ML estimates (not calculations):

At the ML-DFT-r2SCAN level, BaLaGaB2Se7 (No. 35) shows a 33 component of the elastic stiffness tensor in Voigt notation of 80 GPa.

According to ML-DFT-r2SCAN, AuMn2 (No. 15) has a 33 component of the elastic stiffness tensor in Voigt notation of 185 GPa.

At the ML-DFT-r2SCAN level, La4ScIn3 (No. 139) shows a 33 component of the elastic stiffness tensor in Voigt notation of 60 GPa.

At the ML-DFT-r2SCAN level, SrY2Zr3N6 (No. 12) shows a 33 component of the elastic stiffness tensor in Voigt notation of 376 GPa.